Every entry in this file is a machine-learned estimate of what the listed functional would return, not a calculated or measured result. Some random noise has been added.

The estimated HSE06 prediction for the complex binding energy (sum of the two neutral formation energies minus that of the neutral pair) of a defect pair in bulk 2H-MoS2 with the S vacancy next to Ta at a site normally held by Mo is about 0.7 eV.
In estimated HSE06, the pair binding energy (energy of the isolated neutral defects minus that of the neutral pair) associated with the Fe-on-Zn substitution in the first coordination shell of a vacant Se site in ZnSe is 0.9 eV.
If estimated HSE06 is used for a defect pair in La2O3 (P-3m1) with B at a site normally held by La next to Pt substituting for La, the resulting neutral-state binding energy is -0.23 eV.
We consider the Ru interstitial with interstitial N as its nearest neighbour in SiC (P63mc), for which the estimated HSE06 pair binding strength (energy by which the neutral pair lies below its separate neutral constituents) is 3.0 eV.
Next is Ag at an interstitial site directly beside Mg substituting for Zn in ZnSe (F-43m), where estimated HSE06 puts the pair stabilization energy (energy saved by combining two neutral defects into a neutral complex) at 0.7 eV.
Method: estimated HSE06; property: defect binding energy (pair and separate parts all uncharged, positive means bound); structure: the As vacancy next to Pt on the Ga sublattice in zinc-blende GaAs; value: 2.2 eV.
The estimated HSE06 result for the pair binding energy (neutral charge states, negative if unbound) of the nearest-neighbour configuration of substitutional Nb on the B site and one O atom in place of a host As atom in BAs (F-43m) is 3.5 eV.
Within estimated HSE06, the pair binding energy (energy of the isolated neutral defects minus that of the neutral pair) for the Ni-on-Ga substitution adjacent to Te occupying one As site in InGaAs2 comes to about 0.8 eV.
For reference, the estimated HSE06 pair binding strength (energy by which the neutral pair lies below its separate neutral constituents) for a complex of a single H interstitial and substitutional S on the O site at nearest-neighbour separation in GeO2 (P3121) is 0.0 eV.
For a pair of adjacent defects in SrTiO3 (I4/mcm) comprising a single Se atom replacing O and Na on the Sr sublattice, the estimated HSE06 pair binding energy (energy of the isolated neutral defects minus that of the neutral pair) is 1.5 eV.
Turning to a complex of Ta on the Al sublattice and Bi on the O sublattice at nearest-neighbour separation in θ-Al2O3, the estimated HSE06 defect-pair binding energy (all species neutral, positive for attraction) amounts to 3.08 eV.
In the case of an interstitial F atom adjacent to H on the F sublattice in fluorite CaF2, the complex binding energy (sum of the two neutral formation energies minus that of the neutral pair) from estimated HSE06 is about 4.17 eV.
When interstitial Cu and the Nb interstitial in adjacent positions in the LaAlO3 (R-3c) lattice is treated with estimated HSE06, the neutral-state binding energy is 0.8 eV.
For the pair stabilization energy (energy saved by combining two neutral defects into a neutral complex) of a complex of vanadium substituting for Zn and the Bi_S substitutional defect at nearest-neighbour separation in ZnS (F-43m), estimated HSE06 yields 3.56 eV.
In the case of rock-salt MgO with interstitial vanadium sitting right next to one N atom in place of a host O atom (remark: all defects neutral), the pair binding energy from estimated HSE06 is about 5.0 eV.
